Estimated by a model fitted to DFT

compound & method & remark & result \\
\hline
I41/a CaMoO4(001) on R-3m Bi2Te3(0001) & ML-predicted r2SCAN+rVV10 & - & interface separation energy 0.25 J/m2 \\
NiAs-type RhTe(10-10)/cubic GaAs(110) interface & ML-predicted r2SCAN+rVV10 & this method failed a lab check: work of separation & interface separation energy 1.11 J/m2 \\
Pm-3m TbHg(100) on I-42d SiO2(100) & ML-predicted r2SCAN+rVV10 & this method failed a lab check: work of separation & interface separation energy 3.08 J/m2 \\
rhombohedral LaCuO$_2$(01-12)/tetragonal Cu$_2$S(101) interface & ML-predicted r2SCAN+rVV10 & - & interface separation energy 0.71 J/m2 \\
hexagonal Hf$_5$Si$_3$(10-10)/D022 NbGa$_3$(001) interface & ML-predicted r2SCAN+rVV10 & - & interface separation energy 3.77 J/m2 \\
CuAu(101) on MoO2(100) (tugarinovite structure) & ML-predicted r2SCAN+rVV10 & this method has passed no lab check, and failed one on pairs that react & work of interfacial separation per unit area 1.28 J/m2 \\
I41/amd Mo2N(001) on P6/mmm TaB2(10-12) & ML-predicted r2SCAN+rVV10 & - & interface separation energy 4.73 J/m2 \\
delafossite PtCoO$_2$(0001)/tetragonal Ni$_2$B(101) interface & ML-predicted r2SCAN+rVV10 & - & interface separation energy 5.47 J/m2 \\
cubic ScPt(110)/hexagonal LaZn$_5$(10-10) interface & ML-predicted r2SCAN+rVV10 & - & interface separation energy 2.42 J/m2 \\
orthorhombic Cu$_2$SnTe$_3$(101)/413 MAX phase AlTi$_4$N$_3$(0001) interface & ML-predicted r2SCAN+rVV10 & - & interface separation energy 2.97 J/m2 \\
P42/mnm SnO2(100) on F-43m AlP(110) & ML-predicted r2SCAN+rVV10 & - & interface separation energy 2.22 J/m2 \\
Fm-3m PrH2(111) on C2/m Ti8Se3(001) & ML-predicted r2SCAN+rVV10 & - & interface separation energy 1.83 J/m2 \\